Crystal & Symmetry & Method & Static relative permittivity \\
\hline
Ag(H3PO4)(HSO4) & P21 & ML-r2SCAN and r2SCAN+rVV10 & 6.09 \\